A machine-learned model estimated all of the following values to approximate the stated functional; they are not calculations or measurements. Some random noise has been added.

When an overlayer of Cu(001) on rutile-type SnO2(110) with O at a coverage of 1/4 ML at the buried interface (remark: not checked against measurements) is treated with estimated r2SCAN, the relaxed work of separation (cost per unit area of detaching the film, with the impurity on the more favourable face) is 1.3 J/m².
Question: For FeSi-type CoSi(110) coated with Mo(110), with 3/4 ML of Mn at the boundary (remark: this method has passed no lab check, and failed one on pairs that react), what is the relaxed separation energy per unit area in estimated r2SCAN+rVV10? Answer: 5.1 J/m².
If estimated r2SCAN+rVV10 is used for Nb(110) deposited over B at 5.9 atoms per nm² on HfO2(101) (tetragonal zirconia type) (remark: this method failed a lab check: a work of adhesion's change between two substrates), the resulting relaxed work of adhesion is about 1.5 J/m².
Estimated r2SCAN+rVV10 puts the relaxed work of separation (impurity left on the energetically preferred surface) for Pd(001) in contact with bixbyite-type Y2O3(110) across an interface containing 7.6 atoms of O per square nanometre (remark: this method failed a lab check: a work of adhesion's change between two substrates) at 1.3 J/m².
The relaxed separation work (lower of the values for leaving the impurity on the film or on the substrate) for Ag(111) bonded to wolframite-type InTaO4(010) with O impurities at 4.7e14 cm⁻² in between (remark: this method failed a lab check: a work of adhesion's change between two substrates), according to estimated r2SCAN+rVV10, is 1.1 J/m².
Here the film-substrate work of separation (including relaxation, with the impurity remaining on the surface where it is more stable) for the Zn(0001)/C-terminated tungsten carbide-type WC(0001) interface after the addition of a sheet density of 5.9e14 C atoms per cm² (remark: not checked against measurements) is given by estimated r2SCAN as 1.16 J/m².
For the separation energy per unit area (after relaxation, impurity kept on the side that minimizes the energy) for wurtzite-type ZnO(10-10) coated with W(110), with N at 6.0 atoms per nm² at the boundary (remark: not checked against measurements), the estimated r2SCAN value is about 1.1 J/m².
For a system consisting of a film of Tl(0001) on rock salt-type TiC(001) with 1.07 ML of O at the interface (remark: not checked against measurements), the estimated r2SCAN work of separation (relaxed, with the impurity staying on whichever surface gives the lower energy) is about 0.6 J/m².
As for the Ru(0001)/GeO2(0001) (quartz type) interface after the addition of Mg at 2.4 atoms per nm² (remark: not checked against measurements), the relaxed work of separation (impurity left on the energetically preferred surface) with estimated r2SCAN comes out at 0.8 J/m².
We consider Pb(001) bonded to anti-rutile-type Ti2N(111) with H at 9.3 atoms per nm² in between (remark: not checked against measurements), for which the estimated r2SCAN relaxed work of separation (impurity left on the energetically preferred surface) is 0.15 J/m².
For the Bi(0001)/ZrO2(101) (tetragonal zirconia type) boundary decorated with C at 2.57 monolayer coverage (remark: not checked against measurements), the impurity-modified work of separation expected from estimated r2SCAN is 0.64 J/m².
Based on estimated r2SCAN+rVV10, the work of separation for the interface between Pd(111) and delafossite-type PdCoO2(01-12) containing C at 0.81 monolayer coverage (remark: this method has passed no lab check, and failed one on pairs that react) is estimated at about 1.95 J/m².
Going by estimated r2SCAN+rVV10, the relaxed separation work for In(101) deposited over 9.3 Cr atoms per square nanometre on FeB-type HfSi(111) (remark: this method has passed no lab check, and failed one on pairs that react) should be about 2.89 J/m².
Question: For Ru(0001)/Hf-terminated aluminium diboride-type HfB2(0001) with 13.5 C atoms per square nanometre between film and substrate (remark: not checked against measurements), what is the relaxed interfacial work of separation in estimated r2SCAN? Answer: about 3.58 J/m².
In the estimated r2SCAN description of the Sr(111)-on-anti-CdI2-type Ta2C(01-11) interface carrying O at a coverage of 0.78 ML (remark: not checked against measurements), the work of separation (relaxed separated slabs minus the joined interface, per unit area, with the impurity on its preferred side) is about 1.0 J/m².
The predicted relaxed separation work (lower of the values for leaving the impurity on the film or on the substrate) for the NiAl(110)/Si-terminated 312 MAX-type Ti3SiC2(0001) interface after the addition of 2.2 atoms of H per square nanometre (remark: not checked against measurements), using estimated r2SCAN, is 2.16 J/m².
